Crystal	Space group	System	Method	Remark	Transition level above valence band (+1/0) [eV]
KNaS	P4/nmm	Na on K's site	ML-r²SCAN+rVV10 with HSE06 band edges	further charges may be stable	0.33
ordered CdSe0.5S0.5	P-4m2, #115	substitutional F impurity at the Se site (FSe)	ML-HSE06	further charges may be stable	1.75
GeSi2O6	C2/c, #15	substitutional Sb impurity at the Ge site (SbGe)	ML-HSE06	further charges may be stable	3.48
CsKSiTe2S	P-1, #2	substitutional F impurity at the S site (FS)	ML-r²SCAN with HSE06 band edges	further charges may be stable	1.36
ZrO2 (zirconium oxide)	Pbca, #61	vacant O site (VO)	ML-r²SCAN with HSE06 band edges	further charges may be stable	4.03
ordered W0.5Mo0.5O3	Amm2, #38	interstitial Cu atom (Cu(i))	ML-r²SCAN with HSE06 band edges	further charges may be stable	2.67
Na3O12Pr4Rb3Y2	C2/m	scandium substituting for sodium	ML-HSE06	further charges may be stable; 4f levels left out	4.85
Cu2ZnSnSeS3	P1	Mg on Zn's site	ML-HSE06	further charges may be stable	0.01